Estimated by a model fitted to DFT

Within ML-r2SCAN+rVV10, a TiAl(001)/NdZn(111) junction is found to have a work of separation W$_{sep}$ of 3.19 J m-2.
Within ML-r2SCAN+rVV10, a Co$_2$FeAl(110)/Zr(0001) junction is found to have a work of separation W$_{sep}$ of 4.21 J m-2.
Within ML-r2SCAN+rVV10, a Ga(100)/Cu$_3$Al(100) junction is found to have a work of separation W$_{sep}$ of 2.29 J m-2.
Within ML-r2SCAN+rVV10, a HfIr$_3$(110)/PtSi(100) junction is found to have a work of separation W$_{sep}$ of 4.75 J m-2.
a Cr$_3$Si(111)/Ta$_5$B$_6$(010) junction was studied in ML-r2SCAN+rVV10, where its work of separation W$_{sep}$ equals 5.49 J m-2.
Within ML-r2SCAN+rVV10, CuAu(101) on ScB2(10−11) (aluminium diboride structure) (remark: this method has passed no lab check, and failed one on pairs that react) is found to have a work of separation W$_{sep}$ of 2.97 J m-2.
a Mo(100)/Nb$_3$Pt(100) junction was studied in ML-r2SCAN+rVV10, where its work of separation W$_{sep}$ equals 4.91 J m-2.
a NdCd(110)/Y$_2$BiO$_2$(103) junction was studied in ML-r2SCAN+rVV10, where its work of separation W$_{sep}$ equals 1.42 J m-2.